Surrogate-model predictions

ML-predicted r²SCAN+rVV10 predicts that Ba(110) bonded to rock salt-type TiC(001) (remark: this method has passed no lab check, and failed one on pairs that react) has a work of separation of 1.38 J/m².
ML-predicted r²SCAN+rVV10 gives Ce(001) bonded to HfO2(110) (polar orthorhombic hafnia type) (remark: this method failed a lab check: a work of adhesion's change between two substrates) a work of separation of 1.97 J/m².
ML-predicted r²SCAN+rVV10 predicts that a PbS(100)/PbF2(111) stack has a work of separation of 0.38 J/m².
ML-predicted r²SCAN+rVV10 gives a Hf2Si(101)/FeNi(101) stack a work of separation of 3.64 J/m².